Compound  Symmetry  System  Method  Migration energy [eV]
nickel rhodium oxide NiRh₂O₄  P4₂/mbc  Ni vacancy migration, ion charge: 2, path: the easiest  ML-r2SCAN+U on a learned potential's paths  0.67
Sr₅P₃F  I4/mcm  Sr diffusing interstitially, ion charge: 2, path: the easiest  ML-r2SCAN+rVV10 on a learned potential's paths  0.22
lead tin sulfide PbSn₁₅S₃₂  R3̄m  Pb diffusing interstitially, ion charge: 1, path: the easiest  ML-r2SCAN on a learned potential's paths  0.94
Li-Ba-Bi compound Li₄BaBi₂  P2₁  Bi diffusing interstitially, path: the easiest  ML-HSE06 on a learned potential's paths  0.48
Ho₃Si₂O₈Cl  C2/c  Cl vacancy migration, ion charge: -1, path: the easiest  ML-HSE06 on a learned potential's paths  1.12
cesium tin antimonide Cs₂SnSb₂  Ibam  Cs diffusing interstitially, ion charge: 3, path: the easiest  ML-HSE06 on a learned potential's paths  0.18
Ag₃PTe₄  P1̄  Ag vacancy migration, ion charge: 1, path: the easiest  ML-HSE06 on a learned potential's paths  0.36
Zr3NbN4  Pm-3m  N migration by the vacancy mechanism, path: the easiest  ML-r2SCAN on a learned potential's paths  2.56